{"formula": "K2CeScS4", "sg": "P2/m", "xc": "ML-r2SCAN+rVV10 and r2SCAN", "strongest infrared line wavenumber [1/cm]": 184}